A fitted model's guesses for real and hypothetical materials.

At the ML-r2SCAN level, Nb2S (C2/m) shows a bulk modulus K of 148 GPa.
According to ML-r²SCAN+D3, non-crystalline GeSeS (atomic ratio Ge:Se:S = 15:61:24) (remark: a learned potential made the glass) has an estimated Eg (without band tails) of 1.91 eV.
At the ML-r²SCAN and r²SCAN+rVV10 level, F2 O6 Pb1 Se2 (P-3, #147) shows a static εr of 10.6.
At the ML-r²SCAN+rVV10 with HSE06 band edges level, 1L Bi2Te3 in contact with Au(111) (remark: this method failed a lab check) shows an electron Schottky barrier of -0.60 eV.
According to ML-r2SCAN, Ni1 Zn4 Zr5 (P4/mmm, #123) has a plasma energy of 2.28 eV.
At the ML-r²SCAN+rVV10 with HSE06 band edges level, Pbca HfO2(011) on P3221 GeO2(10-10) shows a hole barrier from HfO2 into GeO2 of 0.60 eV.
According to ML-r2SCAN, the (2 1 0) surface of B1 O2 Tl1 (Pna21, #33) has an IP of 5.44 eV.
At the ML-r²SCAN+rVV10 level, Ga1 La1 Pd1 Pt1 (P-3m1, #164) shows an enthalpy of formation of -0.99 eV per atom.
At the ML-r²SCANh level, Li1 Mg2 Na1 O12 S3 (P4/mbm, #127) shows an enthalpy of formation of -2.05 eV per atom.
According to ML-r²SCAN+rVV10, the (10-11) surface of Ba1 Bi2 Mg2 (P-3m1, #164) has an E_surf of 0.48 J m⁻².
According to ML-r²SCAN+rVV10 with HSE06 band edges, Fm-3m Cu(100) on P63cm YInO3(10-10) (remark: this method failed a lab check) has an electron Schottky barrier of 0.65 eV.
At the ML-r2SCAN level, a neutral Se vacancy defect in Cr1 Pd1 Se3 (P-1, #2) (Se-rich growth conditions) shows an E_f of 1.75 eV.
At the ML-r2SCAN level, N5 U3 Zr2 (C2/m, #12) shows a shear modulus G of 112 GPa.
At the ML-HSE06 level, the (0 0 1) surface of In1 S3 Y1 (P21/m, #11) (from the bulk band edges) shows an IP of 7.12 eV.
At the ML-r²SCAN+rVV10 level, non-crystalline GeAsS (atomic ratio Ge:As:S = 47:33:20) (remark: a learned potential made the glass) shows a mass per unit volume of 4.56 g/cm3.
According to ML-r²SCAN+rVV10, the (21-30) surface of Ba1 Rh1 Si1 (P-6m2, #187) has a WF of 2.75 eV.